Estimated by a model fitted to DFT

Crystal	Case	Functional	Result
cubic Sc2O3	C at an O site paired with a F atom at an interstitial site	ML-predicted HSE06	complex binding energy, C_O(+4) + F_i(-1) → C_O–F_i(+3) 2.68 eV
4H-SiC	vacancy on the Si sublattice directly beside the Mn interstitial	ML-predicted HSE06	binding energy of the complex formed via v_Si(-1) + Mn_i(+1) → v_Si–Mn_i(0) 4.55 eV